Estimates for ideal, clean interfaces

Within ML-estimated r2SCAN+rVV10, ZrB₁₂(110) [Fm3̄m] grown on Fe₂B(001) [I4/mcm] is found to have a work of interfacial separation of 4.73 J m-2.
NdS(100) [Fm3̄m] grown on ZrGe(001) [Pnma] was studied in ML-estimated r2SCAN+rVV10, where its work of interfacial separation equals 1.36 J m-2.
ZrAl₃(001) [I4/mmm] grown on Ag(111) [Fm3̄m] was studied in ML-estimated r2SCAN+rVV10, where its work of interfacial separation equals 2.35 J m-2.
Within ML-estimated r2SCAN+rVV10, LaP(100) [Fm3̄m] grown on RuP₂(101) [Pnnm] is found to have a work of interfacial separation of 1.82 J m-2.
Ti₃SiC₂(0001) [P6₃/mmc] grown on Ni₃Si(111) [Pm3̄m] was studied in ML-estimated r2SCAN+rVV10, where its work of interfacial separation equals 4.71 J m-2.
P4/mbm V3B2(201) on P-43n Ag3PO4(110) was studied in ML-estimated r2SCAN+rVV10 (remark: this method failed a lab check: work of separation), where its work of interfacial separation equals 2.93 J m-2.
Rh(110) [Fm3̄m] grown on MgAl₂O₄(110) [Fd3̄m] was studied in ML-estimated r2SCAN+rVV10 (remark: this method failed a lab check: work of separation), where its work of interfacial separation equals 1.43 J m-2.
R-3 CaSnF6(01-12) on Imma MgB7(001) was studied in ML-estimated r2SCAN+rVV10, where its work of interfacial separation equals 2.28 J m-2.
Within ML-estimated r2SCAN+rVV10, LaB₆(111) [Pm3̄m] grown on Na₂Te(111) [Fm3̄m] (remark: this method failed a lab check: work of separation) is found to have a work of interfacial separation of 0.46 J m-2.
Pb(111) on top of lithium niobate-structured LiTaO₃(101̄0) was studied in ML-estimated r2SCAN+rVV10 (remark: this method failed a lab check: a work of adhesion's change between two substrates), where its work of separation (WoS) equals 0.51 J m-2.
HfB₂(101̄1) [P6/mmm] grown on HfW₂(110) [Fd3̄m] was studied in ML-estimated r2SCAN+rVV10, where its work of interfacial separation equals 4.96 J m-2.
Cmc21 BaZnF4(010) on Fd-3m Ge(100) was studied in ML-estimated r2SCAN+rVV10, where its work of interfacial separation equals 0.31 J m-2.
TiN(100) [Fm3̄m] grown on RbMnF₃(100) [Pm3̄m] was studied in ML-estimated r2SCAN+rVV10 (remark: this method failed a lab check: work of separation), where its work of interfacial separation equals 1.85 J m-2.
Within ML-estimated r2SCAN+rVV10, MgPd(100) [Pm3̄m] grown on PrMg(100) [Pm3̄m] is found to have a work of interfacial separation of 2.86 J m-2.
Within ML-estimated r2SCAN+rVV10, Cu₃Au(110) [Pm3̄m] grown on SrTiO₃(110) [Pm3̄m] (remark: this method failed a lab check: work of separation) is found to have a work of interfacial separation of 1.31 J m-2.
Within ML-estimated r2SCAN+rVV10, Cu(111) [Fm3̄m] grown on CaMg₂Sb₂(101̄1) [P3̄m1] (remark: this method failed a lab check: work of separation) is found to have a work of interfacial separation of 1.35 J m-2.
Within ML-estimated r2SCAN+rVV10, Ir(110) [Fm3̄m] grown on Lu(101̄1) [P6₃/mmc] is found to have a work of interfacial separation of 5.59 J m-2.
Fm-3m ThGe(100) on Fm-3m Ca(100) was studied in ML-estimated r2SCAN+rVV10, where its work of interfacial separation equals 1.35 J m-2.
I4/mcm Mo5Si3(100) on Fm-3m Pb(100) was studied in ML-estimated r2SCAN+rVV10, where its work of interfacial separation equals 2.34 J m-2.
NiSb₂(110) [Pnnm] grown on Hf₂Ge(211) [I4/mcm] was studied in ML-estimated r2SCAN+rVV10, where its work of interfacial separation equals 2.69 J m-2.
Nb₃Au(111) [Pm3̄n] grown on CaZn₂As₂(0001) [P3̄m1] was studied in ML-estimated r2SCAN+rVV10 (remark: this method failed a lab check: work of separation), where its work of interfacial separation equals 2.8 J m-2.
Within ML-estimated r2SCAN+rVV10, LiPb(011̄2) [R3̄m] grown on HfO₂(110) [Pca2₁] (remark: this method failed a lab check: work of separation) is found to have a work of interfacial separation of 1.59 J m-2.
Within ML-estimated r2SCAN+rVV10, Cmcm SrSn(001) on I-42m Cu2CdSiTe4(001) (remark: this method failed a lab check: work of separation) is found to have a work of interfacial separation of 0.94 J m-2.
LiZnN(110) [F4̄3m] grown on SnSe₂(0001) [P3̄m1] was studied in ML-estimated r2SCAN+rVV10, where its work of interfacial separation equals 0.64 J m-2.
TiRe(110) [Pm3̄m] grown on Rb₂TeCl₆(110) [Fm3̄m] was studied in ML-estimated r2SCAN+rVV10 (remark: this method failed a lab check: work of separation), where its work of interfacial separation equals 1.79 J m-2.
Within ML-estimated r2SCAN+rVV10, Cmc21 SrBi2Ta2O9(110) on P42/mnm NiF2(110) is found to have a work of interfacial separation of 0.89 J m-2.
I-4 Zr3Te(100) on Fm-3m Co2FeGa(100) was studied in ML-estimated r2SCAN+rVV10, where its work of interfacial separation equals 3.47 J m-2.
Within ML-estimated r2SCAN+rVV10, Ta₂Si(211) [I4/mcm] grown on RuAs₂(101) [Pnnm] (remark: this method failed a lab check: work of separation) is found to have a work of interfacial separation of 3.32 J m-2.
W(100) [Im3̄m] grown on BaAg₂(011) [Imma] was studied in ML-estimated r2SCAN+rVV10, where its work of interfacial separation equals 2.3 J m-2.
SrY₂O₄(100) [Pnma] grown on CaF₂(111) [Fm3̄m] was studied in ML-estimated r2SCAN+rVV10, where its work of interfacial separation equals 0.44 J m-2.
In(101) on top of CuAl2-structured Ni₂B(112) was studied in ML-estimated r2SCAN+rVV10 (remark: this method has passed no lab check, and failed one on pairs that react), where its work of separation (WoS) equals 2.63 J m-2.
Ba₃As₁₄(010) [P2₁/c] grown on RbBr(100) [Fm3̄m] was studied in ML-estimated r2SCAN+rVV10, where its work of interfacial separation equals 0.18 J m-2.